(01-11) NaSn2F9 surface (P-3c1, #165) / ML-r2SCAN / IP: 10.13 eV